About these data: all values are estimated by a machine-learned model of the named method and are neither calculated nor measured. Some random noise has been added.

Result for an extra W atom between lattice sites added to a cluster of one Se substituted next to a vacancy in Si (Fd-3m) (remark: all defects neutral), surrogate HSE06 level, interstitial trapping energy: 3.4 eV.
[surrogate HSE06] The binding energy for the Pd_Si substitutional defect as a nearest neighbour of the Cr-on-Si substitution in Si (Fd-3m) (remark: all defects neutral) is 0.8 eV.
In surrogate HSE06, the neutral-pair binding energy (positive when the pair is more stable than its separate neutral parts) associated with substitutional C on the Ti site with the F-on-O substitution as its nearest neighbour in TiO2 (P42/mnm) is 1.01 eV.
Note on Zr(0001)/Hf-ended HfB2(0001) (aluminium diboride structure) with 1.3e15 atoms/cm² of O between film and substrate (remark: this method has passed no lab check, and failed one on pairs that react): interfacial work of separation with surrogate r2SCAN+rVV10 is 2.9 J/m².
